Estimates, from a fitted model

For each compound: ML-estimated heat conductivity [W/(m K)]; ML-estimated formation energy [eV atom⁻¹]; ML-estimated polycrystalline bulk modulus [gigapascals]; ML-estimated volume per atom [Å³]; ML-estimated melting point T_m [K]
ErFe3H9 | 5.9 -0.20 95 7.09 967
Gd3NO7 | 1.5 -2.89 122 12.98 1764
Bi2PtS4 | 1.6 -0.37 42.7 23.1 1123
Ag3NbS0.53Se3.47 | 0.59 -0.46 25.5 26.7 1076
GaSiS3 | 2.8 -0.88 36.5 20.9 1048
LaCuTiS | 5.5 -1.08 84 19.73 1547
CaGd12Mo5O34 | 1.9 -3.18 121 13.26 1883
Ba3SbAs | 0.79 -1.22 30.1 39.4 1521
Rb2YbLuF8 | 1.9 -3.90 49.7 16.62 1298
LiAlS2 | 10 -1.50 50 19.69 1498
BeN | 36 -0.91 164 7.14 1694
PtNiO3 | 13 -0.90 203 10.34 1649
Sc0.71Yb1.29Ge2O7 | 3.7 -2.86 147 12.62 1995
CaZn3In6Ga2S16 | 1.7 -0.95 57 22.3 1289
NaPdRb (P63/mmc) | 12 -0.09 18.3 31.0 674
CaNi5As3 (Cmcm) | 12 -0.54 129 14.38 1417
Cr2SeS6 | 3.8 -0.57 35.1 19.35 976
Si3Cu10O14F4 | 3.8 -1.70 108 10.94 1324
In0.3Cu2.7SbS4 | 1.7 -0.34 60 20.3 927
Al5Rh3O12 | 10 -2.51 222 9.55 1995
Al0.78B0.22N | 15 -1.49 221 9.60 2110
DyTlSe2 | 1.1 -1.51 42.3 28.5 1559
LiY0.88Lu0.12F4 | 4.8 -4.06 82 11.90 1102
CeOSbS2 | 0.9 -1.90 68 21.3 1413